Surrogate-model predictions

| compound | space group | system | functional | remark | result |
|---|---|---|---|---|---|
| wurtzite gallium(III) nitride | P6₃mc, No. 186 | pair made of N-site Te and Ga-site Y | ML-estimated HSE06 hybrid DFT | shallow levels aren't counted | transition level above valence band (+2/+1) 0.37 eV |
| 2H-aluminium nitride | - | pair made of N-site Cl and Al-site Hf | estimated HSE06 hybrid DFT | shallow levels aren't counted | transition level above valence band (+1/0) 4.98 eV |
| bixbyite yttrium(III) oxide | - | pair made of Y-site B and an interstitial Na atom | estimated HSE06 hybrid DFT | shallow levels aren't counted | transition level above valence band (+2/+1) 0.77 eV |
| theta-aluminium oxide | C2/m, No. 12 | pair made of Al-site Ge and Al-site Ni | surrogate HSE06 hybrid DFT | shallow levels aren't counted | transition level above valence band (+1/0) 1.13 eV |
| sinoite (disilicon dinitride oxide) | - | pair made of a N antisite on the O site and an interstitial Li atom | surrogate HSE06 hybrid DFT | shallow levels aren't counted | transition level above valence band (+1/0) 0.97 eV |
| cubic carbon (C) | Fd3̄m, No. 227 | pair made of a single vacancy and an interstitial Na atom | surrogate HSE06 hybrid DFT | shallow levels aren't counted | transition level above valence band (-1/-2) 5.25 eV |
| alpha-quartz silicon dioxide | P3₂21, No. 154 | pair made of O-site N and Si-site Sb | surrogate HSE06 hybrid DFT | shallow levels aren't counted | transition level above valence band (0/-2) 6.3 eV |
| h-boron nitride | P6₃/mmc, No. 194 | pair made of a N antisite on the B site and B-site Ti | ML-predicted HSE06 hybrid DFT | shallow levels aren't counted | transition level above valence band (+2/+1) 0.57 eV |